Machine-learning estimates, not calculations

α-quartz SiO2, Sb_Si-Na_i pair | ML-HSE06 | complex binding energy for total charge 0 1.66 eV
InP in F-43m, Ru interstitial in the +2 charge state, zinc-blende | estimated HSE06 | hopping barrier for long-range diffusion 1.34 eV
cubic Sc2O3 in Ia-3, In substituting for Sc paired with Li on the Sc site | estimated HSE06 | complex binding energy for total charge +1 0.27 eV
wurtzite GaN, Sn on Ga's site next to Ta on Ga's site | ML-predicted HSE06 (remark: shallow levels aren't counted) | +2/+1 ionization level above the VBM 2.46 eV
monoclinic HfO2 in P21/c, Y_Hf-Li_i complex | ML-HSE06 (remark: shallow levels aren't counted) | 0/-1 level below the conduction band minimum 0.11 eV
wurtzite AlN, complex of a Cl_N substitution and substitutional N on the Al sublattice | ML-estimated HSE06 | binding energy (positive if they attract) (Cl_N(+2) + N_Al(+1) → Cl_N–N_Al(+3)) 0.05 eV
4H-SiC, Be_Si-F_Si complex | ML-predicted HSE06 | binding energy of the -3 complex 0.04 eV
zinc-blende GaAs in F-43m, As at a site normally held by Ga as a nearest neighbour of the Ti-on-Ga substitution | estimated HSE06 | stabilization energy of the pair in As_Ga(+2) + Ti_Ga(+1) → As_Ga–Ti_Ga(+3) -0.54 eV
C in Fd-3m, B atom at an interstitial site [0], diamond-cubic | ML-predicted r2SCAN | migration enthalpy 1.36 eV
Al2O3, +2 state of the interstitial Fe atom, θ-phase | ML-r2SCAN | hopping barrier for long-range diffusion 0.57 eV
diamond cubic Si in Fd-3m, Ag_Si-V_Si complex | ML-predicted HSE06 | neutral complex dissociation energy 3.02 eV
cuprite copper(I) oxide, vanadium interstitial migration, 2+ charge state | ML-estimated r2SCAN meta-GGA | migration barrier 0.69 eV
HfZrO4 in Pc, Lu_i(+3), ordered ferroelectric | ML-HSE06 | migration barrier 2.41 eV
InGaZnO4 in P2/m, Y on the In sublattice paired with B occupying one Zn site at nearest-neighbour distance, an ordered alloy | ML-predicted HSE06 | charge-neutral pair binding energy 0.18 eV
CuAu-I ordered InGaAs2 in P-4m2, C_In-Cu_i pair, an ordered alloy | surrogate HSE06 (remark: shallow levels aren't counted) | CBM-referenced depth of ε(+2/0) 0.19 eV
ZrSiO4 in I41/amd, complex of one Zn atom in place of a host Si atom and Sn on the Zr sublattice at nearest-neighbour separation | estimated HSE06 | binding energy (positive if they attract) (between neutral defects) 0.32 eV
rutile TiO2 in P42/mnm, As on O's site next to Hf on Ti's site | ML-estimated HSE06 | association energy for As_O(+1) + Hf_Ti(0) → As_O–Hf_Ti(+1) -0.07 eV
bulk 2H-MoS2, nearest-neighbour configuration of P substituting for Mo and substitutional Re on the Mo site | ML-predicted HSE06 | binding energy (positive if they attract) (Fermi level at mid-gap) 0.38 eV
ZrO2 in P42/nmc, interstitial Ag carrying total charge 0, tetragonal | surrogate HSE06 | migration energy 0.93 eV
hexagonal La2O3, nearest-neighbor pair of a V_La vacancy and a Be_La substitution | ML-HSE06 (remark: shallow levels aren't counted) | thermodynamic -1/-2 level above the valence band 1.44 eV
YF3, diffusing Co interstitials in the 0 charge state, orthorhombic | ML-r2SCAN | migration barrier 0.58 eV
zinc-blende GaSb in F-43m, V_Sb-N_i pair | ML-estimated HSE06 | pair binding energy (v_Sb(-1) + N_i(-1) → v_Sb–N_i(-2)) 1.36 eV
BN in F-43m, nearest-neighbor pair of a Cu_i interstitial and germanium at a boron site | ML-estimated HSE06 | binding energy (positive if they attract) (between neutral defects) 2.83 eV
cubic ZnSe, B on Zn's site next to F on Se's site | ML-HSE06 | binding energy of the complex formed via B_Zn(+1) + F_Se(+1) → B_Zn–F_Se(+2) 0.06 eV
zinc-blende SiGe in F-43m, B on Ge's site next to interstitial Cr, an ordered alloy | ML-estimated HSE06 | binding energy with the Fermi level at the conduction band's bottom 0.24 eV
BeO in P63mc, N_O–V_O complex, q = +3, wurtzite | ML-predicted r2SCAN | kinetic barrier to long-range diffusion 2.91 eV
bulk 2H-WS2, interstitial Be next to interstitial K | estimated HSE06 | binding energy (Fermi level at mid-gap) -0.08 eV
β-Ga2O3, substitutional Ge on the Ga sublattice paired with a C_i interstitial | ML-HSE06 | binding energy (positive if they attract) (Ge_Ga(+1) + C_i(+2) → Ge_Ga–C_i(+3)) -0.69 eV
wurtzite ZnO, complex of one Be atom in place of a host Zn atom and an interstitial Cl atom at nearest-neighbour separation | ML-predicted HSE06 | binding energy (positive if they attract) (Be_Zn(0) + Cl_i(+1) → Be_Zn–Cl_i(+1)) 0.58 eV
cubic Y2O3 in Ia-3, nearest-neighbor pair of interstitial O and Se substituting for O | ML-estimated HSE06 | E_B (neutral) 1.67 eV